Ta2Ti4N5 in C2/m, monoclinic / ML-DFT (r2SCAN) / bulk modulus B: 272 GPa
Ru3Ir on amorphous Al2O3 with 4.5 O/nm² between them / ML-DFT (r2SCAN) (remark: a learned potential made the glass) / rigid work of separation: 1.66 J m-2
glassy SiO2-HfO2 (molar ratio 93:7) / ML-r2SCAN+rVV10 (remark: a learned potential made the glass) / formation energy per atom: -3.01 eV per atom
glassy Si0.88B0.12O1.27N0.45 / ML-r2SCAN+rVV10 (remark: a learned potential made the glass) / material density: 2.38 g/cm3
Ta3Sn on an AlGaAs2 (001) substrate / ML-DFT (r2SCAN) / interfacial energy: 0.82 J m-2
Al alloyed with Re (T = 400 K) / ML-DFT (r2SCAN) / free energy of grain boundary segregation: -0.31 eV
PbHfO4 in I4_1md, tetragonal / ML-DFT (r2SCAN) / bulk modulus B: 181 GPa
InAs/GaAs0.3125Sb0.6875 on GaAs(001) / ML-HSE06+SOC (remark: this method failed a lab check) / band offset VBM(first layer) − VBM(second layer): -0.49 eV
non-crystalline Fe77Nb6B17 (at.%) / ML-DFT (r2SCAN) (remark: a learned potential made the glass) / formation energy per atom: 0.05 eV per atom
PbGe0.5Hf0.5O3–Pb0.5Sr0.5TiO3 heterointerface on a (001) KTaO3 substrate / an ML model of a dielectric-dependent hybrid+SOC (remark: this method failed a lab check) / band offset VBM(first layer) − VBM(second layer): -0.24 eV
Sr3CaTa4Te4O8 in Cmcm, orthorhombic / ML-DFT (r2SCAN) / hole eff. mass: 0.92 m0
AgZn on a 6H-SiC (0001) substrate / ML-DFT (r2SCAN) / interfacial energy: 1.84 J m-2